Machine-learning estimates, not calculations

Migration of the In_Ge–V_Ge pair in rutile GeO2 (space group P4_2/mnm) (net charge -5) was studied in ML-r2SCAN, where its migration barrier equals 2.63 eV.

Within ML-HSE06, Ru_i migration in θ-Al2O3 (space group C2/m) (doubly positive) is found to have a migration barrier of 1.3 eV.

Hf_i migration in zinc-blende ZnS (space group F-43m) (singly positive) was studied in estimated r2SCAN, where its migration barrier equals 1.36 eV.

W migration by the interstitial mechanism in BeO (space group P63mc) (wurtzite, charge 0) was studied in ML-predicted HSE06, where its migration barrier equals 2.06 eV.

Mn_i migration in cuprite Cu2O (space group Pn-3m) (net charge 0) was studied in ML-estimated r2SCAN, where its migration barrier equals 0.52 eV.

Within ML-estimated r2SCAN, Ca_i migration in zinc-blende BN (space group F-43m) (doubly positive) is found to have a migration barrier of 2.02 eV.

Within surrogate HSE06, Ga_i migration in bulk 2H-MoS2 (space group P6_3/mmc) (triply positive) is found to have a migration barrier of 1.13 eV.

Ge_i migration in gallium antimonide GaSb (doubly positive) was studied in estimated r2SCAN, where its migration barrier equals 1.13 eV.

Within ML-predicted HSE06, Zr_i migration in α-quartz SiO2 (space group P3_221) (net charge +4) is found to have a migration barrier of 1.03 eV.

Within estimated r2SCAN, Au migration by the vacancy mechanism in Si (space group Fd-3m) (diamond-cubic, on Si's site, paired with a vacancy of Si, charge 0) is found to have a migration barrier of 1.18 eV.

Within ML-r2SCAN, migration of the O_Ni–V_Ni pair in orthorhombic NiSi (space group Pnma) is found to have a migration barrier of 1.96 eV.

Within ML-HSE06, Y_i migration in ordered zinc-blende In0.5Ga0.5As (space group P-4m2) (triply positive) is found to have a migration barrier of 1.36 eV.

Within surrogate HSE06, migration of the F_As–V_As pair in aluminum arsenide AlAs (singly negative) is found to have a migration barrier of 2.55 eV.

Within ML-predicted HSE06, N migration by the interstitial mechanism in Y3Al5O12 (space group Ia-3d) (garnet, charge -3) is found to have a migration barrier of 1.5 eV.

Within ML-predicted r2SCAN, migration of the Ti_Mg–V_Mg pair in magnesium oxide MgO (doubly negative) is found to have a migration barrier of 2.39 eV.

Ru_i migration in cadmium telluride CdTe (singly positive) was studied in surrogate HSE06, where its migration barrier equals 0.71 eV.

Within ML-predicted HSE06, Lu migration by the interstitial mechanism in GaN (space group P63mc) (wurtzite, charge +3) is found to have a migration barrier of 1.53 eV.

Within surrogate HSE06, migration of the Ta_C–V_C pair in 3C-SiC (space group F-43m) (doubly negative) is found to have a migration barrier of 4.53 eV.

Within ML-predicted r2SCAN, migration of the Cd_B–V_B pair in zinc-blende BAs (space group F-43m) (doubly negative) is found to have a migration barrier of 3.73 eV.

Within ML-predicted r2SCAN, interstitial vanadium diffusion in monoclinic ZrO2 (space group P2_1/c) (doubly positive) is found to have a migration barrier of 2.77 eV.

Re migration by the vacancy mechanism in TaC (space group Fm-3m) (rock-salt, on C's site, paired with a vacancy of C) was studied in surrogate r2SCAN, where its migration barrier equals 4.22 eV.

Within ML-estimated r2SCAN, migration of the Si_O–V_O pair in bixbyite In2O3 (space group Ia-3) (net charge 0) is found to have a migration barrier of 2.53 eV.

Within surrogate r2SCAN, Ge migration by the interstitial mechanism in SnO (space group P4/nmm) (tetragonal, charge 0) is found to have a migration barrier of 0.84 eV.

Within ML-estimated HSE06, I_i migration in rutile TiO2 (space group P4_2/mnm) (singly positive) is found to have a migration barrier of 1.17 eV.

Mn migration by the interstitial mechanism in Y2O3 (space group Ia-3) (bixbyite, charge +4) was studied in estimated HSE06, where its migration barrier equals 1.65 eV.

Within ML-estimated r2SCAN, La_i migration in zinc telluride ZnTe (triply positive) is found to have a migration barrier of 1.29 eV.

Hf_i migration in orthorhombic YF3 (space group Pnma) (net charge +4) was studied in ML-predicted r2SCAN, where its migration barrier equals 2.28 eV.

Mo migration by the interstitial mechanism in ZnSe (space group F-43m) (zinc-blende, charge 0) was studied in ML-r2SCAN, where its migration barrier equals 0.91 eV.

Within ML-estimated r2SCAN, Al_i migration in ordered zinc-blende Si0.5Ge0.5 (space group F-43m) (singly negative) is found to have a migration barrier of 1.05 eV.

Within estimated r2SCAN, migration of the Lu_Ti–V_Ti pair in C54 TiSi2 (space group Fddd) is found to have a migration barrier of 4.21 eV.

Within surrogate r2SCAN, Pd migration by the interstitial mechanism in CaF2 (space group Fm-3m) (fluorite-type, charge +2) is found to have a migration barrier of 2.14 eV.

Ta migration by the vacancy mechanism in GaAs (space group F-43m) (zinc-blende, on Ga's site, paired with a vacancy of Ga, charge -1) was studied in ML-predicted HSE06, where its migration barrier equals 2.07 eV.